Machine-learning estimates, not calculations

[ML-estimated r2SCAN+rVV10] P4/nmm InBi(001) on P42/ncm AuI(001) (remark: this method failed a lab check: work of separation): interface separation energy = 0.21 J/m^2
[ML-estimated r2SCAN+rVV10] Be (0001) bonded to MoO₂ (100) (remark: this method has passed no lab check, and failed one on pairs that react): work of interfacial separation per unit area = 1.99 J/m^2
[ML-estimated r2SCAN+rVV10] Ca (001) bonded to VB (111) (remark: this method has passed no lab check, and failed one on pairs that react): work of interfacial separation per unit area = 2.19 J/m^2
[ML-estimated r2SCAN+rVV10] Fm-3m TiC(100) on Cmce CoGe2(111): interface separation energy = 1.75 J/m^2